| Crystal | Space group | System | Theory | Result |
|---|---|---|---|---|
| (100)-oriented cubic Nb7Si surface | Pm-3, no. 200 | - | ML-BEEF-vdW, on RPBE's structures | ΔE_ads of H* (DFT, BEEF-vdW) -0.87 eV |
| (0001)-oriented rhombohedral HgSc3B5 surface | R-3m, no. 166 | - | ML-RPBE | *HCOO adsorption energy ΔE from RPBE -0.80 eV |
| (110)-oriented cubic TcIr surface | Pm-3m, no. 221 | - | ML-r2SCAN | CO adsorption energy (r2SCAN) -2.24 eV |
| (100)-oriented tetragonal Sn9IrLiK4 surface | I4mm, no. 107 | - | ML-r2SCAN | H adsorption energy (r2SCAN) -0.18 eV |
| (102)-oriented monoclinic AgCuGeSeSO surface | P21/m, no. 11 | - | an ML model of the study of adsorption in HSE06 (starting from r²SCAN+rVV10's structures) | CO adsorption energy (HSE06) -0.45 eV |
| (110)-oriented orthorhombic Ag2Pt7La surface | Cmc21, no. 36 | - | ML-RPBE | *OH adsorption energy ΔE from RPBE -0.15 eV |
| (001)-oriented tetragonal RuCeAsN surface | P4/nmm, no. 129 | - | ML-RPBE | *CO adsorption energy ΔE from RPBE -0.78 eV |
| Y2MgInAg2Ru2 | P1 | (11-1) surface | ML-r2SCAN | S adsorption energy (r2SCAN) -2.85 eV |
| Pd12Zn7Al2 | P-3 | (0001) surface | an ML model of the study of adsorption in HSE06+D4 (starting from r²SCAN's structures) | HSE06-D4 adsorption energy of OH 0.08 eV |
| (100)-oriented cubic ZnRhP surface | P213, no. 198 | - | an ML model of the study of adsorption in HSE06+D4 (starting from r²SCAN's structures) | HSE06-D4 adsorption energy of OH -0.48 eV |
| (112)-oriented orthorhombic Ni3Se surface | Cmcm, no. 63 | - | ML-RPBE | *OH adsorption energy ΔE from RPBE 0.38 eV |
| (102)-oriented orthorhombic Au2SnGa2Sc3Mg2 surface | Pmmm, no. 47 | - | ML-RPBE | N adsorption energy (RPBE) -1.20 eV |
| (111)-oriented tetragonal CoLaSb2 surface | P4/nmm, no. 129 | - | ML-RPBE | C adsorption energy (RPBE) 3.24 eV |
| (010)-oriented orthorhombic Sn3SrO4 surface | Pbcm, no. 57 | - | an ML model of the study of adsorption in HSE06+D4 (starting from r²SCAN's structures) | HSE06+D4 adsorption energy of hydrogen 0.78 eV |
| (11-22)-oriented hexagonal BiNi2Mn surface | P63/mmc, no. 194 | - | ML-RPBE | H adsorption energy (RPBE) -0.29 eV |
| MnPd2Zn3 | P4/mmm | (114) surface | an ML model of the study of adsorption in HSE06 (starting from r²SCAN's structures) | nitrogen adsorption energy calculated with the HSE06 hybrid functional 0.48 eV |